Predictions of a model fitted to DFT (not calculations).

[ML-r2SCAN] a-HfO2 covered by Mo3Ga (remark: a learned potential made the glass): unrelaxed work of separation = 1.68 J/m²
[ML-r2SCAN] a-SiO2 covered by crystalline VAlC2 (remark: a learned potential made the glass): unrelaxed work of separation = 1.65 J/m²
[ML-r2SCAN] a-Al2O3 covered by largely disordered Mo3La, with 2 O/nm² at the interface (remark: a learned potential made the glass): unrelaxed work of separation = 3.12 J/m²
[ML-r2SCAN] a-ZrO2 covered by crystalline TaAl, with 4.5 O/nm² at the interface (remark: a learned potential made the glass): unrelaxed work of separation = 3.20 J/m²
[ML-r2SCAN] a-Al2O3 covered by Lu3W (remark: a learned potential made the glass): unrelaxed work of separation = 3.81 J/m²
[ML-r2SCAN] a-SiO2 covered by Nb3Ni (remark: a learned potential made the glass): unrelaxed work of separation = 1.88 J/m²
[ML-r2SCAN] a-ZrO2 covered by crystalline MoAlC2, with 7 O/nm² at the interface (remark: a learned potential made the glass): unrelaxed work of separation = 3.34 J/m²
[ML-r2SCAN] Ca3Ta on amorphous ZrO2 (remark: a learned potential made the glass): unrelaxed work of separation = 3.48 J/m²